Estimated by a model fitted to DFT

surrogate HSE06 run on monoclinic hafnia, Mo–Si defect pair (Mo_Hf–Si_Hf) (remark: shallow levels aren't counted) finished: double acceptor level (-/2-) above E_v = 4.85 eV
ML-HSE06 run on 4H-silicon carbide, O–Zr defect pair (O_C–Zr_C) (remark: shallow levels aren't counted) finished: donor level (+/0) above E_v = 1.97 eV
ML-predicted HSE06 run on cubic indium(III) oxide, Be–Ga defect pair (Be_In–Ga_In) (remark: shallow levels aren't counted) finished: acceptor level (0/-) above E_v = 1.27 eV
ML-HSE06 run on α-aluminum oxide [R-3c], In–La defect pair (In_Al–La_Al) (remark: shallow levels aren't counted) finished: double donor level (2+/+) above E_v = 0.34 eV
surrogate HSE06 run on monoclinic gallium(III) oxide, B–Sn defect pair (B_Ga–Sn_Ga) (remark: shallow levels aren't counted) finished: double donor level (2+/+) above E_v = 0.24 eV